Rough figures, taken from calculations and perturbed at random

formula, space group, system, method, remark, result
m-HfO2, -, Zr_Hf-Ba_Hf complex, approximate HSE06 hybrid DFT, the host may rearrange around Ba_Hf–Zr_Hf(+1); a lower state of Ba_Hf–Zr_Hf(+1) may be missing; the host may rearrange around Ba_Hf–Zr_Hf(0), transition level above valence band (+1/0) 0.74 eV
ZrHfO4, Pc, "H_i-C_O complex, modeled as an ordered alloy", approximate HSE06 hybrid DFT, -, transition level above valence band (+1/-1) 3.23 eV